Surrogate-model predictions

Formula; System; Theory; Eb (EF at the VBM, positive if bound) [eV]
4H-silicon carbide; complex of substitutional vanadium on the C site and substitutional Al on the Si site; ML-DFT-HSE06; 1.34